{"formula": "rhombohedral Li2ScIO6", "sg": "R3", "xc": "ML-DFT-r2SCAN", "electron band mass [m0]": 0.90}
{"formula": "AgUBr6", "sg": "C2", "xc": "ML-r2SCAN+rVV10", "electron band mass [m0]": 11.0}
{"formula": "orthorhombic Li4Sr3P4", "sg": "Immm", "xc": "ML-DFT-r2SCAN", "electron band mass [m0]": 0.51}
{"formula": "Ga3O5", "sg": "P-31m", "xc": "ML-DFT-r2SCAN", "electron band mass [m0]": 0.37}
{"formula": "Zn2In2CuPSe4", "sg": "P-421m", "xc": "ML-r2SCAN+rVV10", "electron band mass [m0]": 0.093}
{"formula": "RuNb3(PO4)6", "sg": "C2/m", "xc": "ML-DFT-r2SCAN", "electron band mass [m0]": 8.8}
{"formula": "monoclinic CsNiPdF6", "sg": "C2", "xc": "ML-r2SCAN+U", "electron band mass [m0]": 20.3}
{"formula": "orthorhombic Rb8PbBr7Cl3", "sg": "Pmmm", "xc": "ML-r2SCAN+rVV10", "electron band mass [m0]": 1.41}
{"formula": "tetragonal Cd4PS2Cl", "sg": "I-4", "xc": "ML-r2SCAN+rVV10", "electron band mass [m0]": 0.176}
{"formula": "cubic Tl6VCl8", "sg": "Fm-3m", "xc": "ML-r2SCAN+U", "electron band mass [m0]": 0.43}
{"formula": "rhombohedral RbTlN2Cl8", "sg": "R-3", "xc": "ML-r2SCAN+rVV10", "electron band mass [m0]": 1.81}
{"formula": "Na3Se4", "sg": "Pm", "xc": "ML-r2SCAN+rVV10", "electron band mass [m0]": 0.46}
{"formula": "triclinic Ba7Y2Se5S5", "sg": "P1", "xc": "ML-r2SCAN+rVV10", "electron band mass [m0]": 0.57}
{"formula": "tetragonal Sr3Ce2O7", "sg": "I4/mmm", "xc": "ML-r2SCAN, without spin-orbit coupling, over all directions", "electron band mass [m0]": 29}
{"formula": "orthorhombic ZnAlSbS", "sg": "Pmn21", "xc": "ML-HSE06 with spin-orbit coupling where it matters, over all directions", "electron band mass [m0]": 0.226}
{"formula": "triclinic Rb2TiO2F4", "sg": "P1", "xc": "ML-DFT-r2SCAN", "electron band mass [m0]": 21.7}
{"formula": "Na2ZrI4Cl2", "sg": "C2/m", "xc": "ML-r2SCAN+rVV10", "electron band mass [m0]": 1.77}
{"formula": "monoclinic Rb3PuF6", "sg": "P21/c", "xc": "ML-r2SCAN+U", "electron band mass [m0]": 7.9}
{"formula": "cubic ordered Cs0.5Na0.5FeSiO4", "sg": "P213", "xc": "ML-r2SCAN+U", "electron band mass [m0]": 39}
{"formula": "monoclinic C14H12BISc2O2", "sg": "C2/m", "xc": "ML-r2SCAN+rVV10", "electron band mass [m0]": 4.9}
{"formula": "orthorhombic silver molybdate", "sg": "Pnma", "xc": "ML-r2SCAN+rVV10", "electron band mass [m0]": 0.96}
{"formula": "triclinic C18H18N4O10S2", "sg": "P-1", "xc": "ML-r2SCAN+rVV10", "electron band mass [m0]": 6.3}
{"formula": "orthorhombic Ge3H22C9N4O2", "sg": "Fdd2", "xc": "ML-r2SCAN+rVV10", "electron band mass [m0]": 1.83}
{"formula": "tetragonal Mn3Cd5In20Pt2O40", "sg": "P4/nmm", "xc": "ML-r2SCAN+U", "electron band mass [m0]": 0.269}
{"formula": "triclinic C32H32N2", "sg": "P-1", "xc": "ML-r2SCAN+rVV10", "electron band mass [m0]": 5.0}
{"formula": "orthorhombic Cu7PO6", "sg": "Pna21", "xc": "ML-DFT-r2SCAN", "electron band mass [m0]": 1.94}
{"formula": "rhombohedral BaPdF4", "sg": "R3", "xc": "ML-r2SCAN+rVV10", "electron band mass [m0]": 9.7}
{"formula": "SrYCuTe3", "sg": "Cmcm", "xc": "ML-r2SCAN+rVV10", "electron band mass [m0]": 0.53}
{"formula": "monoclinic ScSnF7", "sg": "P21", "xc": "ML-HSE06 with spin-orbit coupling where it matters", "electron band mass [m0]": 0.94}
{"formula": "orthorhombic MgAl3ON3", "sg": "Pmn21", "xc": "ML-DFT-r2SCAN", "electron band mass [m0]": 0.34}
{"formula": "Ac2BiCoO6", "sg": "R-3", "xc": "ML-r2SCAN+U", "electron band mass [m0]": 1.23}
{"formula": "tetragonal ZnIn2Cl4", "sg": "I4/mmm", "xc": "ML-DFT-r2SCAN", "electron band mass [m0]": 0.49}